Crystal  Space group  Functional  Compression modulus [GPa]
Sc3Rh4Al8  Fm-3m  ML-DFT (r2SCAN)  143